crystal; space group; system; theory; remark; result
P6422 TaSi2(0001) on C2/c Al2Ge2O7(11-1); -; -; ML-r2SCAN+rVV10; this method failed a lab check; interface separation energy 1.42 J/m2
cubic Rb2S(111) with a tetragonal TiAlN2(001) [rock salt (100)] overlayer; -; -; ML-r2SCAN+rVV10 with HSE06 band edges; this method failed a lab check; φBn -0.03 eV
W3Mn on amorphous ZrO2; -; -; ML-r²SCAN; a learned potential made the glass; unrelaxed Wad 3.18 J/m2
Y8Sn14As6P; I-4; Y migration by the vacancy mechanism, path: the easiest; ML-r2SCAN on a learned potential's paths; -; migration energy 1.92 eV
Fe7 Ir2; P-3m1; -; ML-r²SCAN; -; free-carrier plasma frequency 4.96 eV
Al5 Ge1 N5 O2; P63mc; -; ML-r²SCAN; -; hole mass 1.94 m_e
Mo1 Ni1 Ti3; R3m; (11-20) face; ML-r²SCAN; -; work function φ 4.26 eV
Au3 P1 Pd6; P21/m; -; ML-r²SCAN; -; formation energy per atom -0.23 eV/atom
Ca2 N3 Rh1 Sn8; Pnma; -; ML-r²SCAN; -; free-carrier plasma frequency 2.38 eV
SrZrIr4Al3; P4/mmm; -; ML-r²SCAN; -; estimated bandgap energy 0.00 eV
cesium antimonide; Fm-3m; (111) face; ML-r2SCAN+rVV10; -; valence band maximum below the vacuum level 1.67 eV
F7 Fr3 Mn2 O3 Ti1; Cm; -; ML-r2SCAN+U; -; formation energy per atom -2.91 eV/atom
Ag1 F10 K2 Na3 Pt1; P-1; -; ML-r2SCAN and HSE06; -; ε(0) 5.86
a-Ge31Te61Se8; -; -; ML-r²SCAN; a learned potential made the glass; static dielectric constant 24.7
Ni1 Rh4 Zn2 Zr1; P4/mmm; -; ML-r²SCAN; -; resistivity ρ at 300 K 17.8 μΩ·cm
SiWO4; Pnna; -; an ML model of a calculation of effective masses (r2SCAN on HSE06's structure, without spin-orbit coupling); -; average effective mass of holes 3.10 m_e